ordered Zn7Ga0.5Al0.5 (Cmmm, No. 65)
functional: ML-r²SCAN
DOS(E_F): 0.27 per eV per atom

LaBaI5 (C2/c, No. 15)
functional: ML-r²SCAN+rVV10 shifted to the HSE06 gap
Abbe no.: 15

SnRuGe2O8 (I-4m2)
functional: ML-HSE06
predicted min. direct gap (incl. SOC): 2.4 eV

CuNi2La2 (C2/m, No. 12)
functional: ML-r²SCAN
reflectivity (633 nm): 57 %